Properties predicted by machine learning for real and hypothetical materials:

| crystal | functional | remark | effective work function [eV] |
|---|---|---|---|
| amorphous SiO$_{2}$ covered by GaZr | ML-r2SCAN meta-GGA | a learned potential made the glass; this method failed a lab check | 4.00 |
| Nb3Mo on amorphous SiO2 | ML-r2SCAN meta-GGA | a learned potential made the glass; this method failed a lab check | 3.95 |
| amorphous Al$_{2}$O$_{3}$ covered by Pt$_{3}$Sb | ML-r2SCAN meta-GGA | a learned potential made the glass; this method failed a lab check | 4.98 |
| largely disordered TaPt on amorphous HfO2 with 4.5 O/nm² between them | ML-r2SCAN meta-GGA | a learned potential made the glass; this method failed a lab check | 4.41 |
| amorphous SiO$_{2}$ covered by Ga$_{3}$Co | ML-r2SCAN meta-GGA | a learned potential made the glass; this method failed a lab check | 4.19 |
| amorphous Al$_{2}$O$_{3}$ covered by crystalline Nb$_{3}$Ti, with 2 interfacial O atoms per nm² | ML-r2SCAN meta-GGA | a learned potential made the glass; this method failed a lab check | 3.87 |
| Ba3Au on amorphous ZrO2 with 4.5 O/nm² between them | ML-r2SCAN meta-GGA | a learned potential made the glass; this method failed a lab check | 3.52 |
| HfSn on amorphous HfO2 | ML-r2SCAN meta-GGA | a learned potential made the glass; this method failed a lab check | 3.62 |